Properties predicted by machine learning:

Fm-3m K2SiF6(111) on P42/nmc ZrO2(101) was studied in ML-r²SCAN+rVV10, where its d_min (film–substrate) equals 2.69 Å.
Within ML-DFT (r2SCAN), SnPdCo (space group P4/nmm) is found to have an imaginary dielectric function ε2 (interband only) at 0.75 eV of 37.2.
Co3Hf (space group Pmmn) was studied in ML-DFT (r2SCAN), where its elastic constant C12 equals 130 GPa.
Within ML-r²SCAN+rVV10 shifted to the HSE06 gap, InCs5Te4 (space group I-42m) is found to have a maximum theoretical PV efficiency for a 0.5-micrometer-thick absorber (direct absorption only) of 8.8 %.